Properties predicted by machine learning (not first-principles results).

When a-Ni60P29Fe11 is calculated with ML-r2SCAN meta-GGA (remark: a learned potential made the glass), the mean coordination number ⟨r⟩ is 11.2.
When amorphous Mg33Se54Y13 is calculated with ML-r2SCAN+rVV10 (remark: a learned potential made the glass), the mean coordination number ⟨r⟩ is 5.2.
When amorphous Sr82C12H6 at 2.420 g/cm³ is calculated with ML-r2SCAN+rVV10 (remark: a learned potential made the glass; the potential biases the coordination), the mean coordination number ⟨r⟩ is 8.1.
When a-Fe73P17Ta10 is calculated with ML-r2SCAN meta-GGA (remark: a learned potential made the glass), the mean coordination number ⟨r⟩ is 12.4.
When non-crystalline Ge9Se49Sb42 is calculated with ML-r2SCAN+rVV10 (remark: a learned potential made the glass), the mean coordination number ⟨r⟩ is 2.6.
We ran ML-r2SCAN+rVV10 on non-crystalline Ge27Sn11Te62 (remark: a learned potential made the glass) and found that its mean coordination number ⟨r⟩ is 2.8.
When non-crystalline Ge29Se60Te11 is calculated with ML-r2SCAN+rVV10 (remark: a learned potential made the glass), the mean coordination number ⟨r⟩ is 2.6.
When amorphous Ge63S37 is calculated with ML-r2SCAN+rVV10 (remark: a learned potential made the glass), the mean coordination number ⟨r⟩ is 3.2.
When amorphous As37In5Te58 is calculated with ML-r2SCAN+rVV10 (remark: a learned potential made the glass), the mean coordination number ⟨r⟩ is 2.6.
When amorphous Sb34Te22Se44 is calculated with ML-r2SCAN+rVV10 (remark: a learned potential made the glass), the mean coordination number ⟨r⟩ is 2.5.
When non-crystalline Sr87N13 (2.413 g/cc) is calculated with ML-r2SCAN+rVV10 (remark: a learned potential made the glass; the potential biases the coordination), the mean coordination number ⟨r⟩ is 7.9.
When a-Ni68Si16Mg16 is calculated with ML-r2SCAN meta-GGA (remark: a learned potential made the glass), the mean coordination number ⟨r⟩ is 12.2.
When non-crystalline Co79H21 (2.822 g/cc) is calculated with ML-r2SCAN+rVV10 (remark: a learned potential made the glass; the potential biases the coordination), the mean coordination number ⟨r⟩ is 9.1.
We ran ML-r2SCAN+rVV10 on non-crystalline Si10Se84Te6 (remark: a learned potential made the glass) and found that its mean coordination number ⟨r⟩ is 2.2.
When amorphous Ge7S71Se22 is calculated with ML-r2SCAN+rVV10 (remark: a learned potential made the glass), the mean coordination number ⟨r⟩ is 2.1.
When amorphous Mo63H25Ni12 at 2.479 g/cm³ is calculated with ML-r2SCAN+rVV10 (remark: a learned potential made the glass; the potential biases the coordination), the mean coordination number ⟨r⟩ is 8.4.
When amorphous Hf69Co31 is calculated with ML-r2SCAN meta-GGA (remark: a learned potential made the glass), the mean coordination number ⟨r⟩ is 12.3.
When non-crystalline Ge45As19Te36 is calculated with ML-r2SCAN+rVV10 (remark: a learned potential made the glass), the mean coordination number ⟨r⟩ is 3.1.
When non-crystalline Ge37Sb13Te50 is calculated with ML-r2SCAN+rVV10 (remark: a learned potential made the glass), the mean coordination number ⟨r⟩ is 2.9.
When non-crystalline P48C22Cu25H5 (3.049 g/cc) is calculated with ML-r2SCAN+rVV10 (remark: a learned potential made the glass; the potential biases the coordination), the mean coordination number ⟨r⟩ is 4.4.
We ran ML-r2SCAN+rVV10 on non-crystalline As3Te74S23 (remark: a learned potential made the glass) and found that its mean coordination number ⟨r⟩ is 2.2.
We ran ML-r2SCAN meta-GGA on a-Pd49B24Zr27 (remark: a learned potential made the glass) and found that its mean coordination number ⟨r⟩ is 11.1.
We ran ML-r2SCAN+rVV10 on non-crystalline Ge36As20Sn7Se37 (remark: a learned potential made the glass) and found that its mean coordination number ⟨r⟩ is 3.1.
We ran ML-r2SCAN meta-GGA on a-Co81Hf6Ta13 (remark: a learned potential made the glass) and found that its mean coordination number ⟨r⟩ is 12.5.